Estimates, from a fitted model

For each compound: ML-estimated hardness [GPa]; ML-estimated energy of formation [eV/atom]; ML-estimated bulk modulus B [GPa]; ML-estimated Debye temperature [K]; ML-estimated shear modulus [GPa]
PrFe₀.₅₆Ru₀.₄₄AsO: 5.5 -1.9 100 317 52
Ni₅PdGe₂: 3.49 -0.32 190 412 78
Pa-3 NiS₁.₆₅Se₀.₃₅: 6.8 -0.43 90 393 53
Al₁₇Gd₂: 3.46 -0.23 77 412 46.2
Sn₀.₂C₂.₈N₄: 3.15 0.44 19 280 9.1
RhNO₃: 5.0 -0.43 57 343 32.8
I4/mmm BaSi₃: 3.96 -0.34 46 345 30.8
Sc6Pt7: 3.81 -1.1 150 253 43.9
C2/m V₁₆PC₄: 11.1 -0.45 220 544 103
SbAu₂: 1.92 -0.02 110 166 24.2
Sc₃CuGeS₇: 4.91 -1.5 76 350 33.9
MgPt: 3.36 -0.8 130 297 60
Ta₀.₂₁V₀.₇₉C: 31.5 -0.59 300 806 209
CaAu₀.₈₁Cu₀.₁₉As: 2.81 -0.8 66 232 31.9
MgTi₃C: 6.7 -0.45 120 553 84
EuFe₆Sn₆: 5.4 -0.16 100 318 57